{"formula": "lithium tin fluoride Li2SnF6", "sg": "Fd-3m, #227", "xc": "ML-r2SCAN0", "remark": "without LO-TO splitting", "maximum zone-center phonon frequency (no LO-TO splitting) [cm⁻¹]": 637}